Note: every value here is a machine-learned estimate of the named method's result; none was calculated or measured. Some random noise has been added.

With the surrogate r2SCAN+rVV10 functional, the interfacial work of separation (both surfaces relaxed, impurity retained by the one that binds it more strongly) for Ru(0001) on LiF(001) (rock salt structure) with 3/4 ML of Cl trapped beneath the film (remark: this method failed a lab check: a work of adhesion's change between two substrates) works out to 0.4 J/m2.
In this work, the relaxed work of separation for Al3Sc(111) on Ta2C(0001) (anti-CdI2 structure) with 3/4 ML of Mn where the two meet (remark: not checked against measurements) at the surrogate r2SCAN level is 3.69 J/m2.
Here the relaxed work of adhesion for Fe(110) deposited over H at a dose of 1.3e15 cm^-2 on Al-ended γ-LiAlO2-type LiAlO2(101) (remark: this method failed a lab check: a work of adhesion's change between two substrates) is given by surrogate r2SCAN+rVV10 as 1.1 J/m².
As for NiAl(110) on anti-CdI2-type Ta2C(01-11) with an amount of N equivalent to 2/3 ML where the two meet (remark: not checked against measurements), the relaxed work of separation (impurity left on the energetically preferred surface) with surrogate r2SCAN comes out at about 1.6 J/m².
[surrogate r2SCAN] The relaxed separation work for the Bi(0001)/calcium hexaboride-type YB6(111) stack with 13.0 P atoms per square nanometre between the layers (remark: not checked against measurements) is 0.1 J/m2.
Evaluating the relaxed separation energy per unit area for Cu(111) in contact with ZrN(110) (rock salt structure) across an interface containing 6.8e14 O atoms per square centimetre (remark: not checked against measurements) with surrogate r2SCAN gives 0.4 J/m².
The surrogate r2SCAN+rVV10 number for the relaxed separation work (lower of the values for leaving the impurity on the film or on the substrate) of the Mo(110)/Co2Si-type Ni2Si(100) junction incorporating S at a dose of 3.9e14 cm^-2 (remark: this method has passed no lab check, and failed one on pairs that react) is about 1.92 J/m2.
Our surrogate r2SCAN estimate of the interfacial work of separation (both surfaces relaxed, impurity retained by the one that binds it more strongly) for the Ni(001)-on-Mg-ended cubic perovskite-type KMgF3(001) interface carrying 8.9 atoms of Cl per square nanometre (remark: not checked against measurements) is about 0.0 J/m2.
What does surrogate r2SCAN give for the relaxed work of separation (impurity left on the energetically preferred surface) of a layer of Ru(0001) on a substrate of ε-TaN-type TaN(11-20) with an amount of C equivalent to 0.76 ML sandwiched between them (remark: not checked against measurements)? 1.6 J/m².
The surrogate r2SCAN+rVV10 separation energy per unit area (after relaxation, impurity kept on the side that minimizes the energy) for an interface holding Cl at a coverage of 0.80 ML between Cr(110) and TiSi-ended Ti5Si3(10-11) (Mn5Si3 structure) (remark: this method has passed no lab check, and failed one on pairs that react) is 1.8 J/m2.
The surrogate r2SCAN+rVV10 data give the relaxed separation work (lower of the values for leaving the impurity on the film or on the substrate) for a layer of Cu(111) on a substrate of rock salt-type TiN(001) with B at an areal density of 2.8 nm^-2 sandwiched between them (remark: this method has passed no lab check, and failed one on pairs that react) as 2.46 J/m².
As for Sn(100) on LiNbO3(11-20) (lithium niobate structure) with 10.6 atoms/nm² of F between them (remark: not checked against measurements), the relaxed interfacial work of separation with surrogate r2SCAN comes out at about 0.8 J/m².
This section concerns the Cu(111)/LaGaO3(100) (orthorhombic perovskite structure) boundary decorated with 8.6e14 N atoms per square centimetre (remark: not checked against measurements), whose work of separation (relaxed separated slabs minus the joined interface, per unit area, with the impurity on its preferred side) in surrogate r2SCAN is 0.1 J/m².
In this work, the relaxed work of adhesion for Cd(0001) deposited over 2.8e14 atoms/cm² of P on ReB2(10-10) (rhenium diboride structure) (remark: this method has passed no lab check, and failed one on pairs that react) at the surrogate r2SCAN+rVV10 level is 1.63 J/m2.
Using surrogate r2SCAN, we find that the work of separation after relaxation for the Cr(110)/TiSi-ended Mn5Si3-type Ti5Si3(10-11) interface after the addition of 9.0e14 atoms/cm² of H (remark: not checked against measurements) is about 3.2 J/m2.
Surrogate r2SCAN+rVV10 interfacial work of separation for Au(111) deposited over Cl impurities at 2.3e14 cm⁻² on BaO-ended BaZrO3(001) (cubic perovskite structure) (remark: this method failed a lab check: a work of adhesion's change between two substrates): 0.6 J/m².
For Bi(0001)/monoclinic tungsten trioxide-type WO3(-101) with C impurities at 5.3e14 cm⁻² between film and substrate (remark: this method failed a lab check: a work of adhesion's change between two substrates), the relaxed work of separation (impurity left on the energetically preferred surface) expected from surrogate r2SCAN+rVV10 is 0.4 J/m².
